Values estimated by a neural network for possibly hypothetical materials.

CaMg6In4AgPt3 in Amm2 by ML-DFT (r2SCAN) => rigidity modulus 33 GPa
Dy3Ni2In2N3 in I4/mmm by ML-DFT (r2SCAN) (remark: 4f levels left out) => estimated energy gap 0.0 eV